Predictions of a model fitted to DFT

Compound; Space group; Theory; Mean electron mass [m_e]
I2HgMnH6; P-3m1; ML-DFT (r2SCAN); 0.66
lithium aluminum selenide; P-4m2; ML-DFT (r2SCAN); 0.30
AmPaTlGaF12; P-1; ML-DFT (r2SCAN); 37
Ba3In4O9; R32; ML-DFT (r2SCAN); 0.30
Bi7InS12; Pm; ML-r²SCAN+rVV10; 0.35
TaVNi3Se4S4; Pbam; ML-r²SCAN+rVV10; 0.95
Cs2Fe5S10O40; P2/m; ML-r²SCAN+U; 20.5
Ga5As4P; P2_1; ML-r²SCAN+rVV10; 0.101
ScCoI2; R3m; ML-r²SCAN+rVV10; 2.10
Sr4UTl4V3Br24; Pmm2; ML-r²SCAN+U+rVV10; 13.0
Ca7Sc2O10; P-1; ML-DFT (r2SCAN); 0.92
LaCrF7; P2_1/c; ML-r²SCAN+U; 33